Surrogate-model predictions for possibly hypothetical materials (not simulated directly).

| compound | theory | electron barrier height [eV] |
|---|---|---|
| Cr(110) coating on baryte-type BaSO4(001) | ML-r2SCAN+rVV10 with HSE06 band edges | 3.3 |
| Al(001) on LiTaO3(10−10) (lithium niobate structure) | ML-r2SCAN+rVV10 with HSE06 band edges | 0.7 |
| Re(0001) on SrF2(111) (fluorite structure) | ML-r2SCAN+rVV10 with HSE06 band edges | 3.4 |
| Na(110) coating on scheelite-type LiYF4(101) | ML-r2SCAN+rVV10 with HSE06 band edges | 2.1 |
| CuAu(101) coating on β-NaFeO2-type LiGaO2(100) | ML-r2SCAN+rVV10 with HSE06 band edges | 2.1 |
| Pt(111) coating on rock salt-type KBr(110) | ML-r2SCAN+rVV10 with HSE06 band edges | 2.9 |
| CuAu(101) on Nb2O5(111) (B-type pentoxide structure) | ML-r2SCAN+rVV10 with HSE06 band edges | 0.7 |
| W(110) on ZrO2(100) (polar orthorhombic hafnia structure) | ML-r2SCAN+rVV10 with HSE06 band edges | 1.5 |
| Os(0001) coating on bismite-type Bi2O3(010) | ML-r2SCAN+rVV10 with HSE06 band edges | 1.3 |
| Mo(110) coating on fluorite-type CaF2(111) | ML-r2SCAN+rVV10 with HSE06 band edges | 3.2 |
| Li(110) coating on scheelite-type CaWO4(001) | ML-r2SCAN+rVV10 with HSE06 band edges | 0.6 |
| Sb(0001) coating on spinel-type ZnGa2O4(001) | ML-r2SCAN+rVV10 with HSE06 band edges | 1.3 |
| In(101) coating on orthorhombic perovskite-type LaScO3(100) | ML-r2SCAN+rVV10 with HSE06 band edges | 2.1 |
| Hf(0001) coating on orthorhombic perovskite-type LaGaO3(010) | ML-r2SCAN+rVV10 with HSE06 band edges | 1.8 |
| Ce(001) coating on HfO2(−111) (baddeleyite type) | ML-r2SCAN+rVV10 with HSE06 band edges | 1.3 |
| Sn(100) coating on olivine-type BeAl2O4(101) | ML-r2SCAN+rVV10 with HSE06 band edges | 4.6 |